Compound; Symmetry; Method; Elastic constant (C66) [GPa]
Ta₆AlCu; P4/mmm; ML-r2SCAN; 71.8